None of the values below was calculated or measured; each is a machine-learned estimate of what the named method would yield. Some random noise has been added.

With the ML-predicted hybrid DFT (HSE06) functional, the complex binding energy for neutral pair from neutral constituents (> 0 is attractive) for the F–Na complex (F_Si–Na_i) in diamond cubic silicon (Fd-3m) works out to about 2.3 eV.
Estimated binding energy Eb (neutral pair from neutral constituents, energy released on pairing) for the Al–H complex (Al_{i}–H_{S}) in zinc-blende ZnS (ML-predicted hybrid DFT (HSE06)): 2.9 eV.
What does ML-predicted DFT (r2SCAN) give for the segregation energy (energy change on moving the dopant from inside the semiconductor to its most stable interface site) of a single S atom replacing Si at the boundary between Si(111) and a film of CrGe (remark: an idealized interface)? about -2.6 eV.
For the La_{Si}–B_{i} complex in 4H-SiC, the ML-predicted hybrid DFT (HSE06) binding energy E_b (energy released on pairing) for neutral pair from neutral constituents is 2.7 eV.
We report the ML-predicted DFT (r2SCAN) interface segregation energy (lowest-energy interface site minus semiconductor bulk site) for an interstitial Au atom at the plane of contact between Ru and Si(110) (remark: an idealized interface) as -2.3 eV.
For a system consisting of the W_i-Au_i associate in 4H-CSi, the ML-predicted hybrid DFT (HSE06) binding energy (positive if they attract) (between neutral defects) is 2.6 eV.
For Mo(110) on Na2O(111) with 12.5 Cl atoms per square nanometre trapped beneath the film (remark: not checked against measurements), the ML-predicted DFT (r2SCAN) relaxed interfacial work of separation is 0.5 J m⁻².
Based on ML-predicted r2SCAN+rVV10, the relaxed work of separation for the Mo(110)/ScB2(10-11) junction incorporating 6.0e14 atoms/cm² of Si (remark: this method has passed no lab check, and failed one on pairs that react) is estimated at 2.83 J m⁻².
Estimated relaxed interfacial work of separation for PtSi(111) covered first with an amount of H equivalent to 0.67 ML and then with W(110) (remark: not checked against measurements) (ML-predicted DFT (r2SCAN)): 1.8 J m⁻².
System: Ag(001)/WSi2(001) with S at a dose of 6.5e14 cm^-2 between film and substrate (remark: this method has passed no lab check, and failed one on pairs that react); functional: ML-predicted r2SCAN+rVV10; relaxed work of separation (cost per unit area of detaching the film, with the impurity on the more favourable face): 1.05 J m⁻².
For the interfacial segregation energy (energy at the preferred interface site, taking the semiconductor interior as zero) for an interstitial Ta atom in the interfacial region of Eu/SiGe(001) (remark: an idealized interface), the ML-predicted DFT (r2SCAN) value is -2.89 eV.
